Learned estimates of DFT results for possibly hypothetical materials (not calculations):

We ran ML-DFT (r2SCAN) on BaMoSe3 [Pm-3m] and found that its predicted band gap is 0.00 eV. When Au2SrBa4 [Ima2] is calculated with ML-DFT (r2SCAN), the predicted band gap is 0.00 eV.